compound & space group & case & theory & result \\
\hline
Cr3As7 & Im-3m & (100) surface & ML-BEEF-vdW, on RPBE's structures & adsorption energy of OOH by BEEF-vdW 3.33 eV \\
(0001) hexagonal YZr₃Se₆ surface & P6₃22 & - & ML-RPBE & adsorption energy of H by RPBE -0.34 eV \\
(210) tetragonal SrInSn₂ surface & P4/nmm & - & ML-RPBE & adsorption energy of CO by RPBE -0.29 eV \\
Rh2Pt3Zn3 & P2/m & (001) surface & an ML model of the study of adsorption in HSE06 (starting from r2SCAN's structures) & adsorption energy of H by HSE06 -0.55 eV \\
GeSi3O8 & C2 & (100) surface & an ML model of the study of adsorption in HSE06+D4 (starting from r2SCAN's structures) & adsorption energy of H2O by HSE06+D4 -1.59 eV \\
(001) orthorhombic YNi₂Sn surface & Pmma & - & ML-RPBE & adsorption energy of CH3 by RPBE 0.74 eV \\
Mg2RhAuBi2 & I-42d & (110) surface & ML-RPBE & adsorption energy of H by RPBE -0.18 eV \\
BaRaSe2 & R-3m & (01-15) surface & ML-RPBE & adsorption energy of H by RPBE 1.31 eV \\